Estimates for ideal, clean interfaces

{"compound": "Hf2Si(001) [I4/mcm]/YRh2(111) [Fd-3m]", "method": "ML-estimated r2SCAN+rVV10", "W_sep [J m⁻²]": 4.01}
{"compound": "In(110) [I4/mmm]/ZnTe(100) [F-43m]", "method": "ML-estimated r2SCAN+rVV10", "remark": "this method failed a lab check: work of separation", "W_sep [J m⁻²]": 0.65}
{"compound": "NbSb2(20-1) [C2/m]/YPt2(110) [Fd-3m]", "method": "ML-estimated r2SCAN+rVV10", "W_sep [J m⁻²]": 2.41}
{"compound": "Zr2Ni(101) [I4/mcm]/TaNi2(001) [I4/mmm]", "method": "ML-estimated r2SCAN+rVV10", "W_sep [J m⁻²]": 4.39}
{"compound": "Pn-3m Ag2O(110) on P-31m CdAs2O6(10-11)", "method": "ML-estimated r2SCAN+rVV10", "W_sep [J m⁻²]": 1.19}
{"compound": "C(0001) [P63/mmc]/Sc2O2S(0001) [P63/mmc]", "method": "ML-estimated r2SCAN+rVV10", "remark": "this method failed a lab check: work of separation", "W_sep [J m⁻²]": 0.31}
{"compound": "TiAlN2(001) [P4/mmm] [rock salt (100)]/TiSe(10-10) [P63/mmc]", "method": "ML-estimated r2SCAN+rVV10", "W_sep [J m⁻²]": 1}
{"compound": "Sr(111) on YF3(001) (β-YF3 structure)", "method": "ML-estimated r2SCAN+rVV10", "remark": "this method failed a lab check: a work of adhesion's change between two substrates", "W_sep [J m⁻²]": 0.89}
{"compound": "Y5Ge3(10-10) [P63/mcm]/ScNi2(111) [Fd-3m]", "method": "ML-estimated r2SCAN+rVV10", "W_sep [J m⁻²]": 3.24}
{"compound": "AgScSe2(10-12) [P-3m1]/SrH2(001) [Pnma]", "method": "ML-estimated r2SCAN+rVV10", "W_sep [J m⁻²]": 0.75}
{"compound": "Ti3SiC2(0001) [P63/mmc]/ZnAs(001) [Pbca]", "method": "ML-estimated r2SCAN+rVV10", "remark": "this method failed a lab check: work of separation", "W_sep [J m⁻²]": 3}
{"compound": "W(110) [Im-3m]/TaP(103) [I41md]", "method": "ML-estimated r2SCAN+rVV10", "W_sep [J m⁻²]": 4.35}
{"compound": "CuAl2(110) [I4/mcm]/HfS2(0001) [P-3m1]", "method": "ML-estimated r2SCAN+rVV10", "remark": "this method failed a lab check: work of separation", "W_sep [J m⁻²]": 0.61}
{"compound": "Gd2BiO2(101) [I4/mmm]/CoAl(100) [Pm-3m]", "method": "ML-estimated r2SCAN+rVV10", "W_sep [J m⁻²]": 2.62}
{"compound": "La-terminated La2SiO5(010) (X1 oxyorthosilicate type)–Tl(0001) interface", "method": "ML-estimated r2SCAN+rVV10", "remark": "this method failed a lab check: a work of adhesion's change between two substrates", "W_sep [J m⁻²]": 0.56}
{"compound": "HfB12(100) [Fm-3m]/TmAu(100) [Pm-3m]", "method": "ML-estimated r2SCAN+rVV10", "W_sep [J m⁻²]": 4.05}
{"compound": "Nb3B4(001) [Immm]/Ag2MoO4(110) [Fd-3m]", "method": "ML-estimated r2SCAN+rVV10", "remark": "this method failed a lab check: work of separation", "W_sep [J m⁻²]": 2.8}
{"compound": "LaMg(110) [Pm-3m]/GaP(110) [F-43m]", "method": "ML-estimated r2SCAN+rVV10", "remark": "this method failed a lab check: work of separation", "W_sep [J m⁻²]": 2.31}
{"compound": "B2O3(01−11) (trigonal boria type)–Ce(001) interface", "method": "ML-estimated r2SCAN+rVV10", "remark": "this method failed a lab check: a work of adhesion's change between two substrates", "W_sep [J m⁻²]": 0.89}
{"compound": "Pm-3m Cu3Au(100) on Fd-3m PrMg2(100)", "method": "ML-estimated r2SCAN+rVV10", "W_sep [J m⁻²]": 2.7}
{"compound": "PtSn(10-10) [P63/mmc]/CuS2(100) [Pa-3]", "method": "ML-estimated r2SCAN+rVV10", "W_sep [J m⁻²]": 0.81}
{"compound": "YGa2(11-20) [P6/mmm]/PdTe2(0001) [P-3m1]", "method": "ML-estimated r2SCAN+rVV10", "W_sep [J m⁻²]": 1.57}
{"compound": "Fm-3m Cu(111) on Fm-3m Li2Se(111)", "method": "ML-estimated r2SCAN+rVV10", "remark": "this method failed a lab check: work of separation", "W_sep [J m⁻²]": 0.71}
{"compound": "YScO3(100) [Pnma]/GdTaO4(001) [P2/c]", "method": "ML-estimated r2SCAN+rVV10", "W_sep [J m⁻²]": 1.97}